## InxGa1−xAs (x = 0.0625)/In0.5Al0.125Ga0.375As heterojunction, pseudomorphic on AlAs0.5625Sb0.4375(001)
ML-HSE06+SOC results
remark: this method failed a lab check
conduction band discontinuity ΔEc (positive if higher in In0.5Al0.125Ga0.375As): -0.04 eV

## In0.125Al0.625Ga0.25N/AlxGa1−xN (x = 0.5625) heterojunction, pseudomorphic on ZnO(0001)
ML-HSE06+SOC results
remark: this method failed a lab check
conduction band discontinuity ΔEc (positive if higher in Al0.5625Ga0.4375N): 0.28 eV

## In0.5625Al0.1875Ga0.25As/In0.5625Ga0.4375As0.5625Sb0.4375 on In0.5625Ga0.4375P(110)
ML-HSE06+SOC results
remark: this method failed a lab check
conduction band discontinuity ΔEc (positive if higher in In0.5625Ga0.4375As0.5625Sb0.4375): -0.10 eV

## In0.1875Al0.125Ga0.6875As0.875Sb0.125/GaP1−xSbx (x = 0.125) heterojunction, pseudomorphic on GaAs(001)
ML-HSE06+SOC results
remark: this method failed a lab check
conduction band discontinuity ΔEc (positive if higher in GaP0.875Sb0.125): 0.18 eV

## CdxMg1−xS (x = 0.9375)/InAs1−xPx (x = 0.8125) heterojunction, pseudomorphic on In0.375Ga0.625As(001)
ML-HSE06+SOC results
remark: this method failed a lab check
conduction band discontinuity ΔEc (positive if higher in InAs0.1875P0.8125): 0.10 eV

## In0.375Ga0.625As0.8125P0.1875/AlP heterojunction, pseudomorphic on Hg0.3125Cd0.6875S(001)
ML-HSE06+SOC results
remark: this method failed a lab check
conduction band discontinuity ΔEc (positive if higher in AlP): 0.10 eV

## AlAs0.75P0.25/Al0.25Ga0.75As on AlAs(001)
ML-HSE06+SOC results
remark: this method failed a lab check
conduction band discontinuity ΔEc (positive if higher in Al0.25Ga0.75As): 0.19 eV

## InxGa1−xAs (x = 0.8125)/InxAl1−xAs (x = 0.3125) heterojunction, pseudomorphic on InAs0.875P0.125(001)
ML-HSE06+SOC results
remark: this method failed a lab check
conduction band discontinuity ΔEc (positive if higher in In0.3125Al0.6875As): 0.88 eV

## AlxGa1−xAs (x = 0.1875)/In0.0625Ga0.9375P0.625Sb0.375 heterojunction, pseudomorphic on GaAs(110)
ML-HSE06+SOC results
remark: this method failed a lab check
conduction band discontinuity ΔEc (positive if higher in In0.0625Ga0.9375P0.625Sb0.375): 0.14 eV

## Al0.25Ga0.75As0.875P0.125/GaAs1−xSbx (x = 0.9375) heterojunction, pseudomorphic on GaSb(001)
ML-HSE06+SOC results
remark: this method failed a lab check
conduction band discontinuity ΔEc (positive if higher in GaAs0.0625Sb0.9375): 0.43 eV

## In0.3125Ga0.6875As0.8125P0.1875/In0.5Al0.5As0.5625Sb0.4375 heterojunction, pseudomorphic on InP(001)
ML-HSE06+SOC results
remark: this method failed a lab check
conduction band discontinuity ΔEc (positive if higher in In0.5Al0.5As0.5625Sb0.4375): 0.61 eV

## InAs1−xSbx (x = 0.0625)/AlxGa1−xAs (x = 0.5625) heterojunction, pseudomorphic on Al0.9375Ga0.0625As(001)
ML-HSE06+SOC results
remark: this method failed a lab check
conduction band discontinuity ΔEc (positive if higher in Al0.5625Ga0.4375As): 1.00 eV